These calculated values have been blurred a little, so none is exact

Crystal	Symmetry	Case	Functional	Remark	Result
crystalline InGaZnO4, with Ga and Zn ordered in rows	-	substitutional hafnium on the indium sublattice next to a vacant indium site	approximate HSE06	the host may rearrange around Hf_In–v_In(+1); Hf_In–v_In can rearrange into a lower defect; the host may rearrange around v_In(0)	binding energy (positive if they attract) (Hf_In(+1) + v_In(0) → Hf_In–v_In(+1)) 0.53 eV
wurtzite GaN	P63mc	S at a site normally held by N as a nearest neighbour of Sn occupying one Ga site	approximate HSE06	-	fixed-charge binding energy for S_N(+1) + Sn_Ga(+1) + e⁻ → S_N–Sn_Ga(+1) -1.06 eV
Si2N2O	Cmc21	P occupying one Si site next to substitutional P on the Si site	approximate HSE06	-	E_B (neutral) 3 eV
monoclinic HfO2	-	Ca on Hf's site next to Sr on Hf's site	approximate HSE06	-	charge-conserving binding energy for Ca_Hf(-2) + Sr_Hf(-2) → Ca_Hf–Sr_Hf(-4) -0.32 eV